Values estimated by a neural network for known or invented materials (not first-principles results)

| compound | symmetry | case | functional | remark | result |
|---|---|---|---|---|---|
| K2PaNpSe4 | P2/m | (110) surface | ML-r2SCAN+D4 | - | vacuum work function 2.5 eV |
| AgCdCuSe<sub>3</sub>SiTe | P1, No. 1 | (010)-oriented surface | ML-r2SCAN meta-GGA | - | E<sub>surf</sub> 0.3 J/m2 |
| FeGaNiO<sub>5</sub>Zn | P3m1, No. 156 | - | ML-r2SCAN+U | - | static dielectric constant κ 12 |
| two-layer TaRuTe<sub>4</sub> | - | - | ML-r2SCAN+rVV10 | this method failed a lab check | separation work 0.36 J/m2 |
| AlB<sub>2</sub>CrTi | Cmcm, No. 63 | - | ML-DFT (PBEsol) | - | bulk modulus B 202 GPa |
| a-Ge<sub>31</sub>Te<sub>44</sub>S<sub>25</sub> (at.%) | - | - | ML-r2SCAN with HSE06's shift | a learned potential made the glass; this method failed a lab check | predicted Tauc optical gap 0.7 eV |
| sodium disilicate (Na<sub>2</sub>Si<sub>2</sub>O<sub>5</sub>) | C2/m, No. 12 | (001)-oriented surface | ML-r2SCAN meta-GGA | - | ionization energy 5.4 eV |
| CuLaO | P4/nmm, No. 129 | (201)-oriented surface | ML-r2SCAN meta-GGA | - | vacuum work function 2.5 eV |
| a-(SiO<sub>2</sub>)<sub>0.726</sub>(Al<sub>2</sub>O<sub>3</sub>)<sub>0.197</sub>(La<sub>2</sub>O<sub>3</sub>)<sub>0.076</sub> | - | - | ML-r2SCAN meta-GGA | a learned potential made the glass | predicted energy gap including band tails 4.3 eV |
| As<sub>4</sub>Ni<sub>4</sub>Ti<sub>2</sub>Zr | Pm, No. 6 | - | ML-r2SCAN meta-GGA | - | formation energy per atom -0.8 eV per atom |
| GdO<sub>9</sub>Pa<sub>3</sub> | Pnn2, No. 34 | (102)-oriented surface, from the bulk band edges | ML-r2SCAN meta-GGA | - | ionization energy 6.5 eV |
| Al0.6875Ga0.3125As0.75P0.25/AlAs0.25P0.75 on GaAs(001) | - | - | ML-HSE06 + SOC | this method failed a lab check | ΔE<sub>v</sub> (Al<sub>0.6875</sub>Ga<sub>0.3125</sub>As<sub>0.75</sub>P<sub>0.25</sub> relative to AlAs<sub>0.25</sub>P<sub>0.75</sub>) 0.3 eV |
| CuPd(110) on Ta-ended Ta2N(10−11) (ε-Fe2N structure) | - | - | ML-r2SCAN+rVV10 | this method failed a lab check | work of interfacial separation per unit area 4.6 J/m2 |
| B<sub>22</sub>P<sub>4</sub>S<sub>3</sub> | R-3m, No. 166 | - | ML-r2SCAN meta-GGA | without LO-TO splitting | highest Γ-point phonon frequency 1069 cm-1 |
| FeGaV<sub>6</sub> | R-3m, No. 166 | (01-15)-oriented surface | ML-r2SCAN meta-GGA | - | E<sub>surf</sub> 2.6 J/m2 |
| CuAu (101) in contact with HfO<sub>2</sub> (001) (baddeleyite structure) | - | - | ML-r2SCAN+rVV10 | this method failed a lab check | work of interfacial separation per unit area 1.0 J/m2 |